Machine-learning estimates, not calculations

C-type Sc2O3, 1NN complex of the Ga-on-O substitution with Br substituting for O; ML-predicted HSE06; energy gain upon Br_O(0) + Ga_O(-2) → Br_O–Ga_O(-2) 1.43 eV
bulk 2H-MoS2, complex of Ta in place of one Mo atom and W on the Mo site; estimated HSE06; binding energy at E_F = the valence band's top -0.13 eV